{"compound": "U3Co2Rh", "space_group": "P4/mmm", "method": "ML-DFT-r2SCAN", "density of states at the Fermi level with spin-orbit coupling [per eV per atom]": 1.33}